Estimates for ideal, clean interfaces

When P63/mmc Mo2GaC(0001) on Pm-3m HoTl(111) is calculated with estimated r²SCAN+rVV10, the work of separation is 3.34 J/m².
When tetragonal ZrAl₃ (001)/monoclinic Pt₃Si (111̄) is calculated with estimated r²SCAN+rVV10, the work of separation is 4.18 J/m².
We ran estimated r²SCAN+rVV10 on trigonal La₂O₂S (011̄1)/trigonal Se (101̄0) and found that its work of separation is 0.41 J/m².
When face-centered cubic Pt (111)/rhombohedral TlBiS₂ (101̄4) is calculated with estimated r²SCAN+rVV10 (remark: this method failed a lab check: work of separation), the work of separation is 1.87 J/m².
When tetragonal Co₂B (110)/body-centered cubic Li (100) is calculated with estimated r²SCAN+rVV10, the work of separation is 2.93 J/m².
We ran estimated r²SCAN+rVV10 on body-centered cubic Mo (110)/rhombohedral GeSb₂Te₄ (0001) (remark: this method failed a lab check: work of separation) and found that its work of separation is 1.89 J/m².
We ran estimated r²SCAN+rVV10 on cubic SrTiO₃ (100)/tetragonal BaSrTi₂O₆ (110) [perovskite (100)] and found that its work of separation is 2.93 J/m².
When orthorhombic Ti₉Se₂ (100)/3C-Ag (110) is calculated with estimated r²SCAN+rVV10, the work of separation is 2.74 J/m².
When AgMg (110)/β-NaFeO2-type MgSiN₂ (100) is calculated with estimated r²SCAN+rVV10 (remark: this method failed its lab check), the work of separation is 1.68 J/m².
When cementite-type Cr₃C (010)/tetragonal ScVO₄ (101) is calculated with estimated r²SCAN+rVV10 (remark: this method failed a lab check: work of separation), the work of separation is 2.34 J/m².
When tetragonal TiAl₃ (001)/wurtzite-stannite Cu₂MgSiS₄ (010) is calculated with estimated r²SCAN+rVV10 (remark: this method failed a lab check: work of separation), the work of separation is 1.49 J/m².
We ran estimated r²SCAN+rVV10 on cubic YPd₃ (111)/rhombohedral Y₂C (0001) and found that its work of separation is 2.92 J/m².
When Y(0001) on Sc2Si2O7(110) (thortveitite structure) is calculated with estimated r²SCAN+rVV10 (remark: this method failed a lab check: a work of adhesion's change between two substrates), the work of separation is 1.6 J/m².
When I41md NbAs(001) on P4/mbm Mo3B2(110) is calculated with estimated r²SCAN+rVV10, the work of separation is 5.12 J/m².
When P63/mmc Be(0001) on P63/mmc Ti2GaC(10-10) is calculated with estimated r²SCAN+rVV10, the work of separation is 2.08 J/m².
When Pm-3m SmRh(110) on I-42m Zr3GeO8(001) is calculated with estimated r²SCAN+rVV10 (remark: this method failed a lab check: work of separation), the work of separation is 2.28 J/m².
When cubic PbS (110)/high-temperature BaSiO₃ (001) is calculated with estimated r²SCAN+rVV10, the work of separation is 0.54 J/m².
We ran estimated r²SCAN+rVV10 on tetragonal TiAl₃ (112)/trirutile MgSb₂O₆ (001) (remark: this method failed a lab check: work of separation) and found that its work of separation is 4.28 J/m².
When tetragonal Si₃Ge (210) [diamond structure (310)]/orthorhombic MgB₄ (001) is calculated with estimated r²SCAN+rVV10, the work of separation is 2.37 J/m².
When NaCl-type TbAs (100)/NaCl-type LiI (110) is calculated with estimated r²SCAN+rVV10 (remark: this method failed a lab check: work of separation), the work of separation is 0.53 J/m².
When P63mc ZnO(10-10) on I4/mcm BaTe2(112) is calculated with estimated r²SCAN+rVV10, the work of separation is 0.9 J/m².
When orthorhombic CaAg (010)/413 MAX phase AlTi₄N₃ (0001) is calculated with estimated r²SCAN+rVV10, the work of separation is 2.17 J/m².
When hexagonal Pd₂Ge (101̄0)/cubic Co₂MnSi (110) is calculated with estimated r²SCAN+rVV10, the work of separation is 3.26 J/m².
When Sr (111)/Zr-ended orthorhombic perovskite-type SrZrO₃ (010) is calculated with estimated r²SCAN+rVV10 (remark: this method failed a lab check: a work of adhesion's change between two substrates), the work of separation is 1.16 J/m².